| crystal | symmetry | theory | electron effective mass [m₀] |
|---|---|---|---|
| K8SrAs4Se10O | Cm | ML-r²SCAN | 1.22 |